Machine-learning estimates, not calculations

* LaPd<sub>3</sub>(111) (Pm-3m) deposited on Al(110) (Fm-3m): ML-estimated r2SCAN+rVV10 interfacial work of separation 2.71 J/m^2